Estimated by a model fitted to DFT

formula, symmetry, case, functional, remark, result
baddeleyite-type HfO2, -, K–F complex (K(Hf)–F(i)), ML-HSE06 hybrid DFT, -, binding energy (positive if they attract) (K_Hf(-3) + F_i(-1) → K_Hf–F_i(-4)) 0.29 eV
InP, -, Mo–Si complex (Mo(In)–Si(P)), ML-estimated HSE06 hybrid DFT, shallow levels aren't counted, transition level above valence band (+1/0) 0.82 eV
zinc-blende BAs, F-43m, "Ni hopping between interstitial positions, charge state +1", ML-estimated HSE06 hybrid DFT, -, migration barrier 1.16 eV
α-Al2O3, -, Ca–F complex (Ca(Al)–F(i)), ML-HSE06 hybrid DFT, -, binding energy (positive if they attract) (Fermi level at the valence band's top) 0.53 eV
bixbyite In2O3, Ia-3, C–N complex (C(O)–N(i)), surrogate HSE06 hybrid DFT, -, binding energy (positive if they attract) (Fermi level at the host's own trapped hole's level) -1.8 eV
wurtzite BeO, -, Re–vacancy complex (Re(Be)–Vac(Be)), ML-HSE06 hybrid DFT, -, binding energy (positive if they attract) (Re_Be(+3) + v_Be(-1) → Re_Be–v_Be(+2)) 2.35 eV
bulk 2H-MoS2, P6_3/mmc, "W hopping between interstitial positions, charge state +3", estimated r2SCAN meta-GGA, -, migration barrier 1.41 eV
rhombohedral LaAlO3, R-3c, "Pd hopping between interstitial positions, charge state +2", surrogate HSE06 hybrid DFT, -, migration barrier 2.34 eV
monoclinic ZrO2, -, Se–Sn complex (Se(O)–Sn(Zr)), estimated HSE06 hybrid DFT, -, binding energy (positive if they attract) (Fermi level at the conduction band's bottom) 0.44 eV
fluorite-type CaF2, Fm-3m, "La hopping between interstitial positions, charge state +3", ML-predicted r2SCAN meta-GGA, -, migration barrier 3.05 eV
hexagonal La2O3, P-3m1, Re–W complex (Re(La)–W(La)), ML-estimated HSE06 hybrid DFT, -, binding energy (positive if they attract) (Re_La(0) + W_La(0) → Re_La–W_La(0)) 1.22 eV
rutile tin(IV) oxide, -, substitutional rhenium on the tin site paired with substitutional antimony on the tin site, estimated HSE06 hybrid DFT, -, binding energy (positive if they attract) (between neutral defects) -0.27 eV
AlN, -, Re–Si complex (Re(Al)–Si(Al)), ML-HSE06 hybrid DFT, shallow levels aren't counted, transition level above valence band (+2/+1) 2.75 eV
MgO, -, "C hopping between interstitial positions, charge state -2", surrogate r2SCAN meta-GGA, -, migration barrier 2.09 eV
4H-SiC, P6_3mc, Sc–Cr complex (Sc(Si)–Cr(i)), ML-estimated HSE06 hybrid DFT, shallow levels aren't counted, transition level above valence band (+1/0) 1.58 eV
HfSiO4, I4_1/amd, Mn–Ni complex (Mn(i)–Ni(i)), surrogate HSE06 hybrid DFT, -, binding energy (positive if they attract) (Mn_i(+3) + Ni_i(+2) → Mn_i–Ni_i(+5)) -1.63 eV
low quartz (SiO2), -, F–S complex (F(O)–S(O)), surrogate HSE06 hybrid DFT, -, binding energy (positive if they attract) (F_O(+1) + S_O(0) → F_O–S_O(+1)) 0.59 eV
cubic Y2O3, Ia-3, Ge–Na complex (Ge(Y)–Na(Y)), ML-HSE06 hybrid DFT, -, binding energy (positive if they attract) (Ge_Y(+1) + Na_Y(-1) → Ge_Y–Na_Y(0)) 0.81 eV
GaN, -, Cu–Hf complex (Cu(Ga)–Hf(Ga)), estimated HSE06 hybrid DFT, -, binding energy (positive if they attract) (Cu_Ga(-2) + Hf_Ga(+1) → Cu_Ga–Hf_Ga(-1)) 1.08 eV
diamond cubic Si, Fd-3m, Pd on Si's site next to Pt on Si's site, ML-HSE06 hybrid DFT, -, binding energy (positive if they attract) (Pd_Si(0) + Pt_Si(0) → Pd_Si–Pt_Si(0)) 1.22 eV
GaP, -, vacancy–Co complex (Vac(P)–Co(i)), ML-HSE06 hybrid DFT, -, binding energy (positive if they attract) (v_P(-1) + Co_i(0) → v_P–Co_i(-1)) 1.83 eV
TaN, P-6m2, "Ti migration by the vacancy mechanism, WC-type, on N's site, paired with a vacancy of N", ML-estimated r2SCAN meta-GGA, -, migration barrier 4.76 eV
zinc-blende Si0.5Ge0.5, F-43m, "B–Ta complex (B(Ge)–Ta(Ge)), ordered mixed crystal", estimated HSE06 hybrid DFT, -, binding energy (positive if they attract) (Fermi level at mid-gap) 0.32 eV
beta-Si3N4, -, Sn–vacancy complex (Sn(Si)–Vac(Si)), ML-predicted HSE06 hybrid DFT, shallow levels aren't counted, transition level below conduction band (-3/-4) 2.48 eV